Estimated by a model fitted to DFT

| Crystal | Theory | W_sep [J m-2] |
|---|---|---|
| P21/m MoTe2(001) on C2/m Ni3Sn4(001) | surrogate r2SCAN+rVV10 | 0.77 |